Estimated by a model fitted to DFT

ML-predicted HSE06 predicts that the (K_Ga + In_Ga) complex in zinc-blende gallium(III) arsenide (remark: shallow levels aren't counted) has a charge-state transition level (-2/-1) referenced to the VBM of 0.59 eV.
ML-predicted HSE06 predicts that the (Liᵢ + Liᵢ) complex in wurtzite gallium(III) nitride has a pairing energy (positive means attraction) for Fermi energy at the valence band edge of -0.29 eV.
ML-HSE06 gives the (Ta_Al + As_O) complex in θ-aluminium oxide (space group #12) a pairing energy (positive means attraction) for neutral defects of 3.16 eV.
estimated r2SCAN gives interstitial palladium (Pdᵢ) diffusion in zinc-blende cadmium(II) telluride (q=0) a migration barrier of 0.44 eV.
ML-predicted HSE06 gives the (Nᵢ + P_Ge) complex in argutite (germanium oxide) a pairing energy (positive means attraction) for Fermi energy at the valence band edge of -0.34 eV.
surrogate HSE06 predicts that the (Oᵢ + Zr_Hf) complex in HfZrO₄ (hafnium zirconate) (space group #7) (ordered alloy phase) has a pairing energy (positive means attraction) for (Zr_Hf–Oᵢ)′′′ formed from Zr_Hf′ + Oᵢ′′ of 0.21 eV.
ML-HSE06 gives Fe on Hf's site next to interstitial Cu in monoclinic HfO2 (space group P21/c) a pairing energy (positive means attraction) for (Fe_Hf–Cuᵢ)′′′ formed from Fe_Hf′′ + Cuᵢ′ of 0.23 eV.
ML-estimated HSE06 predicts that the (Li_Ga + In_Ga) complex in zinc-blende gallium(III) phosphide (remark: shallow levels aren't counted) has a charge-state transition level (-2/-1) referenced to the VBM of 0.58 eV.
ML-HSE06 gives interstitial Cr next to interstitial Ni in diamond-cubic Ge (space group Fd-3m) (remark: shallow levels aren't counted) a charge-state transition level (+1/+2) referenced to the VBM of 0 eV.
surrogate HSE06 predicts that the (Sn_Mg + Ga_Mg) complex in periclase (magnesia) (remark: shallow levels aren't counted) has a charge-state transition level (+1/+3) referenced to the VBM of 4.08 eV.
estimated HSE06 predicts that C on Si's site next to interstitial Co in diamond cubic Si (space group Fd-3m) has a pairing energy (positive means attraction) for neutral defects of 0.08 eV.
estimated HSE06 gives the (Sr_Ga + Cl_O) complex in monoclinic gallia a pairing energy (positive means attraction) for neutral defects of 3.83 eV.
ML-estimated r2SCAN predicts that interstitial lutetium (Luᵢ) diffusion in zinc-blende ZnTe (q=+3) has a migration barrier of 1.33 eV.
surrogate HSE06 predicts that the (Zn_C + Pd_C) complex in diamond (carbon) (remark: shallow levels aren't counted) has a charge-state transition level (0/+1) referenced to the VBM of 1.11 eV.
ML-estimated HSE06 predicts that the (Be_Si + B_Si) complex in zinc-blende carborundum has a pairing energy (positive means attraction) for (B_Si–Be_Si)′ formed from B_Si′ + Be_Si× of 0.54 eV.
estimated HSE06 predicts that the (Sn_Al + B_Al) complex in wurtzite aluminium nitride has a pairing energy (positive means attraction) for (B_Al–Sn_Al)• formed from B_Al× + Sn_Al• of 0.21 eV.